AgTi3O5Br5 (space group P21/c) by ML-r²SCAN => elastic constant (C66) 21.8 GPa
Sr3FeSi3PtAu4 (space group P-1) by ML-r²SCAN => mean interband ε2 from 800 to 2500 nm 30.9
Ba2Sc5Al2Zn7Si3 (space group I-4) by ML-r²SCAN => mean sound speed 3.29 km/s
Pm-3m ScPt3(111) on I4/mmm Hf3Te2(001) by ML-r2SCAN+rVV10 => shortest distance across 2.67 Å